Estimates for ideal, clean interfaces

trigonal CaMg$_2$Sb$_2$(0001) on top of rhombohedral NaHoS$_2$(0001) by ML-estimated r2SCAN+rVV10 -> interface separation energy 0.71 J/m^2
Pm-3m VIr3(100) on R-3c LaCuO3(01-12) by ML-estimated r2SCAN+rVV10 -> interface separation energy 5.92 J/m^2
hexagonal Zr(0001) on top of orthorhombic Ca$_2$SiO$_4$(100) by ML-estimated r2SCAN+rVV10 (remark: this method failed a lab check: work of separation) -> interface separation energy 1.16 J/m^2
cubic YPo(100) on top of tetragonal Fe$_2$B(001) by ML-estimated r2SCAN+rVV10 -> interface separation energy 2.21 J/m^2